At the ML model of a dielectric-dependent hybrid with spin–orbit coupling level, the junction between β-Al₀.₅In₀.₂₅Ga₁.₂₅O₃ and β-Al₀.₇₅Ga₁.₂₅O₃, pseudomorphic on β-In₀.₂₅Ga₁.₇₅O₃(010) (remark: this method failed a lab check) shows a VBM of β-Al₀.₅In₀.₂₅Ga₁.₂₅O₃ relative to β-Al₀.₇₅Ga₁.₂₅O₃ of 0.06 eV. According to an ML model of a dielectric-dependent hybrid with spin–orbit coupling, the junction between β-Al₀.₅Ga₁.₅O₃ and β-In₀.₅Ga₁.₅O₃, pseudomorphic on β-AlGaO₃(2̄01) (remark: this method failed a lab check) has a VBM of β-Al₀.₅Ga₁.₅O₃ relative to β-In₀.₅Ga₁.₅O₃ of -0.41 eV. At the ML model of a dielectric-dependent hybrid with spin–orbit coupling level, the junction between BaZrO₃ and KNbO₃, pseudomorphic on Ba₀.₅Sr₀.₅Hf₀.₂₅Sn₀.₇₅O₃(001) (remark: this method failed a lab check) shows a VBM of BaZrO₃ relative to KNbO₃ of -0.53 eV. According to an ML model of a dielectric-dependent hybrid with spin–orbit coupling, the junction between KNbO₃ and LaGa₀.₅In₀.₅O₃, pseudomorphic on Ba₀.₅Pb₀.₅Sn₀.₅Ti₀.₅O₃(001) (remark: this method failed a lab check) has a VBM of KNbO₃ relative to LaGa₀.₅In₀.₅O₃ of 0.25 eV.